Formula; Symmetry; Functional; Result
Au2Fe2Ni5; P4/mmm, #123; ML-r2SCAN meta-GGA; plasma frequency ωp 5.8 eV
Ga2Ni9S2; I-4m2, #119; ML-r2SCAN meta-GGA; plasma frequency ωp 2.6 eV
Al2In2Pt3Rh15; Fm-3m, #225; ML-r2SCAN meta-GGA; plasma frequency ωp 4.5 eV
Al2Ga8In; Amm2, #38; ML-r2SCAN meta-GGA; plasma frequency ωp 8.0 eV
Ag2AuMo6; Fmmm, #69; ML-r2SCAN meta-GGA; plasma frequency ωp 4.7 eV
W3AuRh4; P-3; ML-r2SCAN meta-GGA; plasma frequency ωp 3.7 eV
AgAu5Zn6; P-31m, #162; ML-r2SCAN meta-GGA; plasma frequency ωp 8.3 eV
Ca3Ga2Pd2; Pbcm, #57; an ML model of the bands' velocities (r2SCAN, with PBEsol's spin-orbit correction); r2SCAN plasma frequency 2.1 eV
GeN2Sc4Sn; P-6m2, #187; ML-r2SCAN meta-GGA; plasma frequency ωp 4.3 eV
YHf28Al11Ga22; Cc; ML-r2SCAN meta-GGA; plasma frequency ωp 1.9 eV
Au3La2SiSn; P4mm, #99; ML-r2SCAN meta-GGA; plasma frequency ωp 3.6 eV
Ti6WN8; Fm-3m; ML-r2SCAN meta-GGA; plasma frequency ωp 5.3 eV
Ag9Ga4Re2Sn18Sr6; P-1, #2; ML-r2SCAN meta-GGA; plasma frequency ωp 2.5 eV
Al4Ga3InSn12; Pm, #6; ML-r2SCAN meta-GGA; plasma frequency ωp 4.1 eV
ZrCuGa2; P4/mmm; ML-r2SCAN meta-GGA; r2SCAN plasma frequency 5.3 eV
GaIn2Na; Pnma, #62; ML-r2SCAN+rVV10, from the Fermi surface; average Drude plasma frequency 3.0 eV